Rough figures, taken from calculations and perturbed at random.

Approximate HSE06 hybrid DFT puts the migration barrier (in all three dimensions) for In interstitial migration in zinc-blende ZnS (F-43m, triply positive) (remark: In r2SCAN a form with the displaced host atom further from the guest, or the host further rearranged, lies up to 0.3 eV below the lowest compact form) at 1.85 eV.
Our approximate HSE06 + spin-orbit coupling estimate of the hole barrier from the first layer into the second for Al0.5Ga0.5As/AlAs0.75P0.25 on Al0.5Ga0.5As(001) is about 0.48 eV.
As for a Ga(Al) center in α-Al2O3, the transition level above valence band (+1/0) with approximate HSE06 hybrid DFT comes out at about 0.44 eV.
The approximate HSE06 hybrid DFT binding energy (positive if they attract) (Fermi level at the conduction band's bottom) for a nearest-neighbor F(O)–F(i) pair in monoclinic ZrO2 (remark: F_O–F_i can rearrange into a lower defect; F_i can rearrange into a lower defect) is about 0.99 eV.
